Calculated results with some random noise added

theta-Al2O3, F on O's site next to a vacancy of O / approximate HSE06 (remark: at or just beyond a band edge in HSE06) / ε(-1/-2) above the valence band maximum 7.05 eV
baddeleyite-type HfO2, Ba on Hf's site next to W on Hf's site / approximate HSE06 / thermodynamic charge transition level (+1/0) from the valence band 1 eV
Hf0.5Zr0.5O2 in hafnia's polar orthorhombic form, with Hf and Zr in alternate (001) planes, tungsten replacing a hafnium atom beside scandium at a hafnium site / approximate HSE06 / location of ε(-1/-2) above the valence band edge 5.07 eV
wurtzite GaN in P63mc, As occupying one N site as a nearest neighbour of an extra N atom between lattice sites / approximate HSE06 (remark: As_N–N_i(-1) is lower with its parts further apart) / energy of the 0/-1 transition above the valence band top 2.63 eV